Values estimated by a neural network for known or invented materials (not simulated directly).

With ML-r²SCAN+U, we obtain for rhombohedral MgNaF6 (space group No. 148) (remark: without LO-TO splitting) a highest optical phonon frequency at Γ of 600 cm⁻¹.
Calculations on Tl3PS3 (space group R3m) with ML-r²SCAN+rVV10 (remark: without LO-TO splitting) yield a highest optical phonon frequency at Γ of 493 cm⁻¹.
With ML-r²SCAN+U, we obtain for orthorhombic ZrV4Mo4O16 (space group No. 62) (remark: without LO-TO splitting) a highest optical phonon frequency at Γ of 771 cm⁻¹.
Calculations on C6H4N3NaO3S (space group P21/c) with ML-HSE (remark: without LO-TO splitting) yield a highest optical phonon frequency at Γ of 3369 cm⁻¹.
Calculations on monoclinic ZnSc3InGa4TiO15 (space group No. 5) with ML-r²SCAN (remark: without LO-TO splitting) yield a highest optical phonon frequency at Γ of 739 cm⁻¹.
Calculations on orthorhombic AlSBr (space group No. 59) with ML-r²SCAN+rVV10 (remark: without LO-TO splitting) yield a highest optical phonon frequency at Γ of 471 cm⁻¹.
With ML-r²SCAN+rVV10, we obtain for orthorhombic ErTmIn2O6 (space group No. 36) (remark: without LO-TO splitting) a highest optical phonon frequency at Γ of 655 cm⁻¹.
Calculations on tetragonal KSrHfSbO6 (space group No. 131) with ML-HSE (remark: without LO-TO splitting) yield a highest optical phonon frequency at Γ of 868 cm⁻¹.
With ML-r²SCAN, we obtain for monoclinic Mg3Cd3Hg2S8 (space group No. 15) (remark: without LO-TO splitting) a highest optical phonon frequency at Γ of 361 cm⁻¹.
With ML-r²SCAN+rVV10, we obtain for tetragonal Al5Ga5Sb8AsP (space group No. 139) (remark: without LO-TO splitting) a highest optical phonon frequency at Γ of 390 cm⁻¹.
Calculations on tetragonal samarium oxide chloride (space group No. 129) with ML-r²SCAN (remark: without LO-TO splitting) yield a highest optical phonon frequency at Γ of 507 cm⁻¹.
With ML-r²SCAN, we obtain for orthorhombic Sr2ZnF6 (space group No. 64) (remark: without LO-TO splitting) a highest optical phonon frequency at Γ of 484 cm⁻¹.
Calculations on monoclinic LaHfAsHN (space group No. 10) with ML-r²SCAN (remark: without LO-TO splitting) yield a highest optical phonon frequency at Γ of 1213 cm⁻¹.
With ML-r²SCAN+U, we obtain for rhombohedral Sr6ScCr(BO3)6 (space group No. 148) (remark: without LO-TO splitting) a highest optical phonon frequency at Γ of 1341 cm⁻¹.
With ML-r²SCAN+U, we obtain for tetragonal NaCrFeF11 (space group No. 132) (remark: without LO-TO splitting) a highest optical phonon frequency at Γ of 774 cm⁻¹.
Calculations on monoclinic YGaCu3P3O15 (space group No. 7) with ML-r²SCAN (remark: without LO-TO splitting) yield a highest optical phonon frequency at Γ of 1109 cm⁻¹.